Estimated by a model fitted to DFT

With surrogate r2SCAN+rVV10, we obtain for hexagonal PtSb(10-10) on a MoSi2-type TaNi2(001) substrate a W_sep of 2.8 J/m².

Calculations on tetragonal Fe2B(001) on a cubic LuMg(100) substrate with surrogate r2SCAN+rVV10 yield a W_sep of 4.3 J/m².

With surrogate r2SCAN+rVV10, we obtain for orthorhombic PtSi(101) on an orthorhombic CaBr2(100) substrate (remark: this method failed a lab check: work of separation) a W_sep of 0.5 J/m².

With surrogate r2SCAN+rVV10, we obtain for trigonal SiTe2(0001) on a B2 TbMg(100) substrate a W_sep of 2.9 J/m².

With surrogate r2SCAN+rVV10, we obtain for the Be(0001)/Y2SiO5(001) interface (remark: this method failed a lab check: a work of adhesion's change between two substrates) a W_sep of 1.1 J/m².

With surrogate r2SCAN+rVV10, we obtain for cubic KBr(100) on a tetragonal Ag2BaGeS4(001) substrate a W_sep of 0.3 J/m².

With surrogate r2SCAN+rVV10, we obtain for zinc-blende ZnTe(111)A on a cubic Mg2Ge(111) substrate a W_sep of 0.9 J/m².

With surrogate r2SCAN+rVV10, we obtain for rhombohedral Sb2Te3(0001) on a hexagonal Si3N4(0001) substrate a W_sep of 1 J/m².

Calculations on orthorhombic PdSi(101) on a tetragonal HfO2(101) substrate with surrogate r2SCAN+rVV10 (remark: this method failed a lab check: work of separation) yield a W_sep of 0.9 J/m².

With surrogate r2SCAN+rVV10, we obtain for orthorhombic antiperovskite Ba3GeO(010) on an orthorhombic Ag2BaSnSe4(001) substrate a W_sep of 1.3 J/m².

Calculations on antifluorite Ir2P(100) on a rock-salt NdTe(100) substrate with surrogate r2SCAN+rVV10 yield a W_sep of 3.1 J/m².

With surrogate r2SCAN+rVV10, we obtain for P2/c YTaO4(001) on Cmcm KCuO2(010) a W_sep of 0.2 J/m².

Calculations on fcc Cu(100) on a cubic Rb2Te(111) substrate with surrogate r2SCAN+rVV10 (remark: this method failed a lab check: work of separation) yield a W_sep of 0.6 J/m².

With surrogate r2SCAN+rVV10, we obtain for F-43m TiNiSn(110) on I-42m Cu2HgSiTe4(110) a W_sep of 2 J/m².

Calculations on orthorhombic Ag2BaSnSe4(010) on a trigonal CaZn2P2(0001) substrate with surrogate r2SCAN+rVV10 yield a W_sep of 0.4 J/m².

With surrogate r2SCAN+rVV10, we obtain for tetragonal CuGaS2(101) on a fergusonite GdNbO4(110) substrate a W_sep of 0.9 J/m².

With surrogate r2SCAN+rVV10, we obtain for tetragonal Ni3P(110) on a tetragonal CdZnTe2(001) [zincblende (100)] substrate (remark: this method failed a lab check: work of separation) a W_sep of 1.1 J/m².

Calculations on tetragonal AgAuF4(100) on a tetragonal BaSrTi2O6(110) [perovskite (100)] substrate with surrogate r2SCAN+rVV10 yield a W_sep of 1.1 J/m².

With surrogate r2SCAN+rVV10, we obtain for Fm-3m Pd(110) on I4/mmm HfH2(101) a W_sep of 3.8 J/m².

With surrogate r2SCAN+rVV10, we obtain for fcc Rh(111) on a hexagonal Ta2AlC(0001) substrate a W_sep of 6.4 J/m².

Calculations on rock-salt LaBi(100) on a cubic TiIr3(100) substrate with surrogate r2SCAN+rVV10 yield a W_sep of 2.8 J/m².

Calculations on hexagonal Cd(0001) on a cubic ScS(100) substrate with surrogate r2SCAN+rVV10 yield a W_sep of 0.8 J/m².

Calculations on fcc Al(110) on a rhombohedral Ba3As2O8(01-12) substrate with surrogate r2SCAN+rVV10 (remark: this method failed a lab check: work of separation) yield a W_sep of 0.9 J/m².

Calculations on tetragonal SrTiN2(001) on a rhombohedral Sr3P2O8(0001) substrate with surrogate r2SCAN+rVV10 yield a W_sep of 0.7 J/m².